Values estimated by a neural network (not calculations)

With ML-r²SCAN shifted to the HSE06 gap, we obtain for cupric tungstate (P21/c) a photon energy at which the direct absorption coefficient reaches 10 μm⁻¹ of 2.8 eV.

With ML-r²SCAN shifted to the HSE06 gap, we obtain for NaScO2 (R-3m) a photon energy at which the direct absorption coefficient reaches 10 μm⁻¹ of 6.4 eV.